Estimated by a model fitted to DFT

With ML-r²SCAN+rVV10, we obtain for Pt(111) in contact with MgO(001) (remark: this method failed a lab check: a work of adhesion's change between two substrates) an ideal work of separation of 1.07 J m-2.
Calculations on Pd(001) in contact with Si-ended Mo₃Si(110) with ML-r²SCAN+rVV10 (remark: this method has passed no lab check, and failed one on pairs that react) yield an ideal work of separation of 4.3 J m-2.
Calculations on trigonal SrZn₂P₂(0001) covered by orthorhombic PtSi(101) with ML-r²SCAN+rVV10 (remark: this method failed a lab check: work of separation) yield an ideal work of separation of 1.44 J m-2.
Calculations on I4/mmm VNi3(112) on I4/mmm TiAl3(112) with ML-r²SCAN+rVV10 yield an ideal work of separation of 4.29 J m-2.
Calculations on cubic C(100) covered by hexagonal WC(112̄0) with ML-r²SCAN+rVV10 (remark: this method failed a lab check: work of separation) yield an ideal work of separation of 5.22 J m-2.
With ML-r²SCAN+rVV10, we obtain for cubic TmAu(111) covered by face-centered cubic Al(111) an ideal work of separation of 2.43 J m-2.
Calculations on Cd(0001) in contact with VC(110) with ML-r²SCAN+rVV10 (remark: this method has passed no lab check, and failed one on pairs that react) yield an ideal work of separation of 2.07 J m-2.
Calculations on TaN(101̄0) [P6̄m2] covered by cubic ZrIr₃(111) with ML-r²SCAN+rVV10 yield an ideal work of separation of 2.93 J m-2.
With ML-r²SCAN+rVV10, we obtain for monoclinic SrGa₄O₇(110) covered by β-Co(100) (remark: this method failed a lab check: work of separation) an ideal work of separation of 1.34 J m-2.
With ML-r²SCAN+rVV10, we obtain for cubic SrTiO₃(100) covered by orthorhombic VB(010) (remark: this method failed a lab check: work of separation) an ideal work of separation of 2.67 J m-2.
With ML-r²SCAN+rVV10, we obtain for P6/mmm ZrB2(0001) on R-3m PdCoO2(01-12) an ideal work of separation of 4.35 J m-2.
With ML-r²SCAN+rVV10, we obtain for Pmmn Ag3Sn(100) on Pm-3m TmAu(111) an ideal work of separation of 2.15 J m-2.